These calculated values have been blurred a little, so none is exact.

If you need the transition level above valence band (+3/+2) for N substituting for O in alpha-Al2O3, approximate PBE0 gives 2.0 eV.
The approximate r²SCAN (Ansatz, relaxing) prediction for the segregation energy per defect of a Σ7(123) grain boundary in Mo with its roomy atom taken out and its tight atom taken out is about -2.7 eV.
We report the approximate HSE06 metastable transition level below conduction band (-2/-3) for Sr on Hf's site next to Y on Zr's site in HfZrO4 (Pc, an ordered alloy) as 4.90 eV.
Evaluating the binding energy (positive if they attract) (Fermi level at the conduction band's bottom) for a pair made of P substituting for Se and Ta substituting for W in 2H-WSe2 with approximate HSE06 gives about -0.26 eV.
Within the approximate HSE06 approximation, the transition level above valence band (+1/0) for a pair made of Cd substituting for Ga and Fe substituting for Ga in wurtzite GaN (P63mc) takes the value about -0.06 eV.
We consider the ZnO/MgxZn1−xO (x = 0.375) heterojunction grown on Al0.25Ga0.75N(0001), for which the approximate HSE06 with spin–orbit coupling electron barrier from the first layer into the second is 0.4 eV.
Property: migration barrier (in all three dimensions); system: Fe_i diffusion in ordered zinc blende SiGe (q=0, unpaired electrons: 2) (remark: The search reached its limit of time before it had tried every likely hop, so a lower path is likelier than usual); approximate HSE06 value: about 0.5 eV.
As for Al on B's site next to Si on B's site in h-BN (P63/mmc), the binding energy (positive if they attract) (between neutral defects) with approximate HSE06 comes out at 0.7 eV.
Modelling the AlxGa1−xSb (x = 0.625)/InAs heterojunction grown on InAs0.8125Sb0.1875(001) with approximate HSE06 with spin–orbit coupling, one finds that the hole barrier from the first layer into the second is 0.4 eV.
Evaluating the migration barrier (in all three dimensions) for As migration by the interstitial mechanism in YF3 (Pnma, orthorhombic, charge -1) with approximate HSE06 gives 0.8 eV.
The approximate r²SCAN+rVV10 with HSE06 band edges hole barrier from the lower sheet into the upper for a vertical In2Se3-tet/HfS2 heterostructure of monolayers (remark: this method failed a lab check: barrier for holes) is -2.40 eV.
The entry for S substituting for Si in the film (site 10, 5 Ti and 3 Si neighbors) of the amorphous Ti0.50Si0.50/Si contact (wide sample 6) records the approximate HSE06 with spin–orbit coupling segregation energy from the bulk as -2.5 eV.
In the case of the Ge(100)/TiSi interface, the hole barrier from approximate r²SCAN with HSE06 band edges is -0.06 eV.
